# Properties predicted by machine learning for known or invented materials

ML-HSE06 + SOC run on Hg0.0625Cd0.5Mg0.4375S0.125Se0.75Te0.125/AlAs on GaP0.375Sb0.625(110) (remark: this method failed a lab check) finished: valence-band offset (Hg₀.₀₆₂₅Cd₀.₅Mg₀.₄₃₇₅S₀.₁₂₅Se₀.₇₅Te₀.₁₂₅ minus AlAs) = -0.56 eV
ML-HSE06 + SOC run on GaAs0.0625Sb0.9375/ZnS0.3125Se0.5625Te0.125 on In0.1875Al0.8125P(001) (remark: this method failed a lab check) finished: valence-band offset (GaAs₀.₀₆₂₅Sb₀.₉₃₇₅ minus ZnS₀.₃₁₂₅Se₀.₅₆₂₅Te₀.₁₂₅) = 1.89 eV
ML-HSE06 + SOC run on interface of Ga₀.₅₆₂₅In₀.₄₃₇₅As with AlSb₀.₈₇₅As₀.₁₂₅, (110) orientation, at the in-plane lattice constant of In₀.₂₅Al₀.₇₅Sb (remark: this method failed a lab check) finished: valence-band offset (In₀.₄₃₇₅Ga₀.₅₆₂₅As minus AlAs₀.₁₂₅Sb₀.₈₇₅) = 0.10 eV
ML-HSE06 + SOC run on interface of Ga₀.₁₈₇₅In₀.₈₁₂₅As with AlSb₀.₈₁₂₅As₀.₁₈₇₅, (001) orientation, at the in-plane lattice constant of InP (remark: this method failed a lab check) finished: valence-band offset (In₀.₈₁₂₅Ga₀.₁₈₇₅As minus AlAs₀.₁₈₇₅Sb₀.₈₁₂₅) = -0.22 eV
ML-HSE06 + SOC run on interface of MgS₀.₇₅Se₀.₁₂₅Te₀.₁₂₅ with Si, (110) orientation, at the in-plane lattice constant of Ge (remark: this method failed a lab check) finished: valence-band offset (MgS₀.₇₅Se₀.₁₂₅Te₀.₁₂₅ minus Si) = -1.54 eV
ML-HSE06 + SOC run on interface of Zn₀.₈₇₅Cd₀.₁₂₅O with Al₀.₈₁₂₅In₀.₁₈₇₅N, (0001) orientation, at the in-plane lattice constant of ZnO (remark: this method failed a lab check) finished: valence-band offset (Cd₀.₁₂₅Zn₀.₈₇₅O minus In₀.₁₈₇₅Al₀.₈₁₂₅N) = 0.42 eV
ML-HSE06 + SOC run on In0.4375Ga0.5625As0.75P0.25/In0.625Al0.375P on GaAs(110) (remark: this method failed a lab check) finished: valence-band offset (In₀.₄₃₇₅Ga₀.₅₆₂₅As₀.₇₅P₀.₂₅ minus In₀.₆₂₅Al₀.₃₇₅P) = 0.64 eV
ML-HSE06 + SOC run on Zn0.4375Mg0.5625S0.5625Te0.4375/Hg0.6875Mg0.3125S0.9375Se0.0625 on GaAs(001) (remark: this method failed a lab check) finished: valence-band offset (Zn₀.₄₃₇₅Mg₀.₅₆₂₅S₀.₅₆₂₅Te₀.₄₃₇₅ minus Hg₀.₆₈₇₅Mg₀.₃₁₂₅S₀.₉₃₇₅Se₀.₀₆₂₅) = 0.58 eV
ML-HSE06 + SOC run on interface of AlSb₀.₅As₀.₅ with In₀.₄₃₇₅Al₀.₅₆₂₅As₀.₈₇₅Sb₀.₁₂₅, (001) orientation, at the in-plane lattice constant of InAs₀.₀₆₂₅P₀.₉₃₇₅ (remark: this method failed a lab check) finished: valence-band offset (AlAs₀.₅Sb₀.₅ minus In₀.₄₃₇₅Al₀.₅₆₂₅As₀.₈₇₅Sb₀.₁₂₅) = 0.08 eV
ML-HSE06 + SOC run on interface of GaP₀.₃₇₅As₀.₆₂₅ with Hg₀.₁₂₅Zn₀.₈₇₅S₀.₀₆₂₅Se₀.₉₃₇₅, (001) orientation, at the in-plane lattice constant of ZnS₀.₁₂₅Se₀.₈₇₅ (remark: this method failed a lab check) finished: valence-band offset (GaAs₀.₆₂₅P₀.₃₇₅ minus Hg₀.₁₂₅Zn₀.₈₇₅S₀.₀₆₂₅Se₀.₉₃₇₅) = 0.57 eV
ML-HSE06 + SOC run on interface of Al₀.₉₃₇₅In₀.₀₆₂₅Sb with Al₀.₈₇₅In₀.₁₂₅Sb, (001) orientation, at the in-plane lattice constant of InAs (remark: this method failed a lab check) finished: valence-band offset (In₀.₀₆₂₅Al₀.₉₃₇₅Sb minus In₀.₁₂₅Al₀.₈₇₅Sb) = -0.05 eV
ML-HSE06 + SOC run on interface of In₀.₂₅Al₀.₃₁₂₅Ga₀.₄₃₇₅As₀.₆₈₇₅Sb₀.₃₁₂₅ with Al₀.₄₃₇₅Ga₀.₅₆₂₅As₀.₂₅Sb₀.₇₅, (001) orientation, at the in-plane lattice constant of GaAs₀.₇₅P₀.₂₅ (remark: this method failed a lab check) finished: valence-band offset (In₀.₂₅Al₀.₃₁₂₅Ga₀.₄₃₇₅As₀.₆₈₇₅Sb₀.₃₁₂₅ minus Al₀.₄₃₇₅Ga₀.₅₆₂₅As₀.₂₅Sb₀.₇₅) = -0.33 eV
ML-HSE06 + SOC run on interface of Cd₀.₈₁₂₅Mg₀.₁₈₇₅S₀.₉₃₇₅Te₀.₀₆₂₅ with In₀.₈₁₂₅Ga₀.₁₈₇₅As₀.₁₈₇₅P₀.₈₁₂₅, (110) orientation, at the in-plane lattice constant of InP (remark: this method failed a lab check) finished: valence-band offset (Cd₀.₈₁₂₅Mg₀.₁₈₇₅S₀.₉₃₇₅Te₀.₀₆₂₅ minus In₀.₈₁₂₅Ga₀.₁₈₇₅As₀.₁₈₇₅P₀.₈₁₂₅) = -0.89 eV
ML-HSE06 + SOC run on interface of Ga₀.₅₆₂₅Al₀.₄₃₇₅As with In₀.₃₁₂₅Ga₀.₆₈₇₅As₀.₃₁₂₅P₀.₆₈₇₅, (110) orientation, at the in-plane lattice constant of GaAs (remark: this method failed a lab check) finished: valence-band offset (Al₀.₄₃₇₅Ga₀.₅₆₂₅As minus In₀.₃₁₂₅Ga₀.₆₈₇₅As₀.₃₁₂₅P₀.₆₈₇₅) = 0.03 eV
ML-HSE06 + SOC run on interface of Mg₀.₇₅Hg₀.₂₅Se with InAs, (001) orientation, at the in-plane lattice constant of ZnTe (remark: this method failed a lab check) finished: valence-band offset (Hg₀.₂₅Mg₀.₇₅Se minus InAs) = -1.10 eV
ML-HSE06 + SOC run on interface of Ge₀.₇₈₁₂₅Si₀.₂₁₈₇₅ with Ge₀.₆₅₆₂₅Si₀.₃₄₃₇₅, (001) orientation, at the in-plane lattice constant of Si₀.₀₆₂₅Ge₀.₉₃₇₅ (remark: this method failed a lab check) finished: valence-band offset (Si₀.₂₁₈₇₅Ge₀.₇₈₁₂₅ minus Si₀.₃₄₃₇₅Ge₀.₆₅₆₂₅) = 0.07 eV
ML-HSE06 + SOC run on CdS/Hg0.3125Zn0.5625Cd0.125S0.125Se0.875 on InP(001) (remark: this method failed a lab check) finished: valence-band offset (CdS minus Hg₀.₃₁₂₅Zn₀.₅₆₂₅Cd₀.₁₂₅S₀.₁₂₅Se₀.₈₇₅) = -0.71 eV
ML-HSE06 + SOC run on interface of Mg₀.₁₈₇₅Zn₀.₈₁₂₅Se with Sn₀.₁₂₅Si₀.₈₇₅, (001) orientation, at the in-plane lattice constant of Si₀.₇₅Ge₀.₂₅ (remark: this method failed a lab check) finished: valence-band offset (Zn₀.₈₁₂₅Mg₀.₁₈₇₅Se minus Si₀.₈₇₅Sn₀.₁₂₅) = -1.16 eV
ML-HSE06 + SOC run on Ge/In0.375Al0.625P on AlAs(001) (remark: this method failed a lab check) finished: valence-band offset (Ge minus In₀.₃₇₅Al₀.₆₂₅P) = 1.36 eV
ML-HSE06 + SOC run on interface of Cd₀.₅Zn₀.₅S with Ga₀.₈₇₅In₀.₁₂₅As, (001) orientation, at the in-plane lattice constant of GaAs (remark: this method failed a lab check) finished: valence-band offset (Zn₀.₅Cd₀.₅S minus In₀.₁₂₅Ga₀.₈₇₅As) = -1.53 eV
ML-HSE06 + SOC run on interface of Ga₀.₀₆₂₅In₀.₉₃₇₅P with Al₀.₁₈₇₅Ga₀.₈₁₂₅As₀.₈₁₂₅P₀.₁₈₇₅, (001) orientation, at the in-plane lattice constant of GaP₀.₅₆₂₅Sb₀.₄₃₇₅ (remark: this method failed a lab check) finished: valence-band offset (In₀.₉₃₇₅Ga₀.₀₆₂₅P minus Al₀.₁₈₇₅Ga₀.₈₁₂₅As₀.₈₁₂₅P₀.₁₈₇₅) = -0.27 eV
ML-HSE06 + SOC run on interface of In₀.₃₁₂₅Ga₀.₆₈₇₅As₀.₇₅Sb₀.₂₅ with Al₀.₅₆₂₅Ga₀.₄₃₇₅As₀.₃₇₅Sb₀.₆₂₅, (001) orientation, at the in-plane lattice constant of InP (remark: this method failed a lab check) finished: valence-band offset (In₀.₃₁₂₅Ga₀.₆₈₇₅As₀.₇₅Sb₀.₂₅ minus Al₀.₅₆₂₅Ga₀.₄₃₇₅As₀.₃₇₅Sb₀.₆₂₅) = -0.01 eV
ML-HSE06 + SOC run on interface of AlSb₀.₁₂₅As₀.₈₇₅ with GaP, (001) orientation, at the in-plane lattice constant of AlAs (remark: this method failed a lab check) finished: valence-band offset (AlAs₀.₈₇₅Sb₀.₁₂₅ minus GaP) = -0.02 eV
ML-HSE06 + SOC run on interface of Al₀.₀₆₂₅Ga₀.₉₃₇₅As₀.₇₅P₀.₂₅ with Ga₀.₃₁₂₅Al₀.₆₈₇₅P, (110) orientation, at the in-plane lattice constant of Al₀.₂₅Ga₀.₇₅P (remark: this method failed a lab check) finished: valence-band offset (Al₀.₀₆₂₅Ga₀.₉₃₇₅As₀.₇₅P₀.₂₅ minus Al₀.₆₈₇₅Ga₀.₃₁₂₅P) = 0.99 eV
ML-HSE06 + SOC run on interface of Al₀.₂₅In₀.₇₅As with AlSb₀.₈₇₅As₀.₁₂₅, (001) orientation, at the in-plane lattice constant of GaAs (remark: this method failed a lab check) finished: valence-band offset (In₀.₇₅Al₀.₂₅As minus AlAs₀.₁₂₅Sb₀.₈₇₅) = -0.51 eV
ML-HSE06 + SOC run on interface of Ga₀.₃₇₅Al₀.₆₂₅As with Ga₀.₃₁₂₅Al₀.₆₈₇₅As, (110) orientation, at the in-plane lattice constant of Cd₀.₆₂₅Mg₀.₃₇₅S (remark: this method failed a lab check) finished: valence-band offset (Al₀.₆₂₅Ga₀.₃₇₅As minus Al₀.₆₈₇₅Ga₀.₃₁₂₅As) = 0.03 eV
ML-HSE06 + SOC run on interface of AlP₀.₈₇₅As₀.₁₂₅ with Ga₀.₂₅Al₀.₇₅As, (001) orientation, at the in-plane lattice constant of Al₀.₇₅Ga₀.₂₅As (remark: this method failed a lab check) finished: valence-band offset (AlAs₀.₁₂₅P₀.₈₇₅ minus Al₀.₇₅Ga₀.₂₅As) = -0.41 eV
ML-HSE06 + SOC run on interface of Al₀.₅₆₂₅Ga₀.₄₃₇₅As₀.₈₇₅P₀.₁₂₅ with GaP, (001) orientation, at the in-plane lattice constant of GaAs (remark: this method failed a lab check) finished: valence-band offset (Al₀.₅₆₂₅Ga₀.₄₃₇₅As₀.₈₇₅P₀.₁₂₅ minus GaP) = -0.09 eV
ML-HSE06 + SOC run on interface of In₀.₅₆₂₅Al₀.₀₆₂₅Ga₀.₃₇₅As with Hg₀.₃₁₂₅Zn₀.₆₈₇₅S₀.₄₃₇₅Te₀.₅₆₂₅, (001) orientation, at the in-plane lattice constant of GaSb (remark: this method failed a lab check) finished: valence-band offset (In₀.₅₆₂₅Al₀.₀₆₂₅Ga₀.₃₇₅As minus Hg₀.₃₁₂₅Zn₀.₆₈₇₅S₀.₄₃₇₅Te₀.₅₆₂₅) = 0.22 eV
ML-HSE06 + SOC run on interface of Ga₀.₅₆₂₅Al₀.₄₃₇₅N with In₀.₃₁₂₅Al₀.₅₆₂₅Ga₀.₁₂₅N, (101̄0) orientation, at the in-plane lattice constant of AlN (remark: this method failed a lab check) finished: valence-band offset (Al₀.₄₃₇₅Ga₀.₅₆₂₅N minus In₀.₃₁₂₅Al₀.₅₆₂₅Ga₀.₁₂₅N) = -0.46 eV
ML-HSE06 + SOC run on interface of AlSb₀.₂₅As₀.₇₅ with GaSb₀.₃₁₂₅As₀.₆₈₇₅, (001) orientation, at the in-plane lattice constant of InP (remark: this method failed a lab check) finished: valence-band offset (AlAs₀.₇₅Sb₀.₂₅ minus GaAs₀.₆₈₇₅Sb₀.₃₁₂₅) = -0.54 eV
ML-HSE06 + SOC run on interface of GaSb₀.₉₃₇₅As₀.₀₆₂₅ with AlSb₀.₈₁₂₅As₀.₁₈₇₅, (110) orientation, at the in-plane lattice constant of In₀.₈₇₅Al₀.₁₂₅P (remark: this method failed a lab check) finished: valence-band offset (GaAs₀.₀₆₂₅Sb₀.₉₃₇₅ minus AlAs₀.₁₈₇₅Sb₀.₈₁₂₅) = 0.57 eV